We used a machine-learned model to estimate what the named method would give for every value below; these are not calculations or measurements. Some random noise has been added.

For LiTaO$_{3}$(11$\bar{2}$0) covered first with 4.9 hydrogen atoms per square nanometre and then with Cd(0001) (remark: not checked against measurements), we find the ML-estimated r2SCAN relaxed work of adhesion to be 0.04 J m-2.
In the ML-estimated HSE06 description of a vacancy of W next to Te on Se's site in 2H-WSe2 (P63/mmc), the association energy (neutral defects, positive if bound) is about 0.4 eV.
Evaluating the association energy (neutral defects, > 0 is attractive) for P on O's site next to interstitial Na in rhombohedral LaAlO3 (R-3c) with ML-estimated HSE06 gives 3.2 eV.
According to ML-estimated r2SCAN, the interfacial segregation energy (energy at the preferred interface site, taking the semiconductor interior as zero) for an interstitial aluminum atom sitting between the Yb film and the Si(001) surface (remark: an idealized interface) equals -2.78 eV.
ML-estimated r2SCAN best-site segregation energy for a single magnesium atom replacing Si placed at the Y$_{0.8}$Al$_{0.2}$O$_{1.5}$-on-Si(001) interface (remark: an idealized interface; a learned potential made the glass): -1.2 eV.
Evaluating the binding energy (positive if they attract) (between neutral defects) for a lithium–fluorine defect pair (Li_Be–F_i) in bromellite (beryllium oxide) with ML-estimated HSE06 gives about 3.4 eV.
Method: ML-estimated HSE06; property: binding energy of the complex (> 0 is attractive) for neutral pair from neutral constituents; structure: Sb on Te's site next to interstitial Au in ZnTe (F-43m); value: 0.8 eV.
For Ag(001) on Si-terminated V$_{3}$Si(111) with boron impurities at 1.1e15 cm⁻² between them (remark: this method has passed no lab check, and failed one on pairs that react), the work of adhesion (energy per area to part the interface into relaxed surfaces, leaving the impurity where the energy is lower) expected from ML-estimated r2SCAN+rVV10 is about 2.2 J m-2.
This section concerns the complex formed by vanadium in an interstitial position and B in an interstitial position in diamond-cubic germanium (Fd-3m), whose binding energy (positive if they attract) (between neutral defects) in ML-estimated HSE06 is 1.57 eV.
Note that the ML-estimated HSE06 association energy (> 0 is attractive) for neutral pair from neutral constituents for the platinum-sulfur pair (Pt_Sn–S_O) in tetragonal SnO is 1.5 eV.
For the As_Si substitutional defect at an interface site in the Nb$_{3}$Ge/Si(001) stack (remark: an idealized interface), ML-estimated r2SCAN gives the interface segregation energy (referenced to the dopant inside the semiconductor, negative if the best interface site attracts it) as -0.8 eV.
With ML-estimated HSE06, the complex binding energy (neutral defects, positive = bound) for Co at an interstitial site next to N on a lattice site in Si is 1.7 eV.
Applied to an extra sulfur atom between lattice sites at the buried interface of Nb$_{3}$Ga-covered Si(111) (remark: an idealized interface), ML-estimated r2SCAN gives the dopant segregation energy (positive if the dopant prefers the semiconductor interior to every interface site) as -2.2 eV.
The ML-estimated r2SCAN value of the relaxed film-substrate work of separation for Nb(110) in contact with NbO(110) across an interface containing 10.0 sulfur atoms per square nanometre (remark: not checked against measurements) is 2.09 J m-2.
The ML-estimated HSE06 data give the binding energy of the complex (isolated defects minus complex) for neutral pair from neutral constituents for As at the S position next to Sr at the Mo position (AsS–SrMo) in 2H-molybdenum disulphide (No. 194) as 0.2 eV.
For the complex binding energy (neutral pair from neutral constituents, positive means attraction) for C$_{\mathrm{O}}$–La$_{\mathrm{Ti}}$ in rutile TiO$_2$ (P4$_2$/mnm), the ML-estimated HSE06 value is 1.94 eV.
